# Neural-network predictions for materials that may not exist (not first-principles results)

Calculations on glassy Hf17.4Ti10.6Si6.1O61.3N4.6 with ML-r2SCAN+rVV10 (remark: a learned potential made the glass) yield a Young's modulus of 129 GPa.

With ML-RPBE, we obtain for the orthorhombic Ta2NiB2(0 1 1) surface (space group Immm, no. 71) a DFT-RPBE adsorption energy E_ads of H of -0.82 eV.

Calculations on monoclinic Sc6BiTe5 (space group C2/m, no. 12) with ML-DFT-r2SCAN yield a room-temperature resistivity of 50 uOhm cm.

With ML-DFT-r2SCAN, we obtain for the trigonal HfZrBiP(0001) surface (space group P-3m1, no. 164) a work function Φ of 4.91 eV.

Calculations on monoclinic Sb2WO4·H2O (space group Cc, no. 9) with ML-DFT-r2SCAN yield a shear modulus μ of 20.7 GPa.

With ML-DFT-r2SCAN, we obtain for Ca3InSi4 (space group Pmm2) a heat of formation of -0.47 eV per atom.

Calculations on the (10-13) surface of Sc15RhC8 (space group P3m1) with ML-DFT-r2SCAN yield a specific surface energy of 1.32 J m⁻².

Calculations on tetragonal Ru2Ge3 with ML-GW (G0W0 from r2SCAN) yield an estimated bandgap energy of 0.77 eV.

Calculations on Na2TiO3 (space group C2/c) with ML-DFT-r2SCAN yield an effective mass of electrons of 3.6 mₑ.

Calculations on La2YBi9Te12Se6 (space group P-1) with ML-r2SCAN+rVV10 yield a static dielectric constant κ of 60.4.

Calculations on amorphous N63Fe37 oxynitride with 38% N with ML-r2SCAN+rVV10 (remark: a learned potential made the glass) yield a formation energy of -1.00 eV per atom.

Calculations on I41/amd tin(101) on P-62m palladium silicide (10-10), coincidence cell 4 with ML-r2SCAN+rVV10 (remark: this method failed a lab check) yield an interfacial work of separation of 2.07 J m⁻².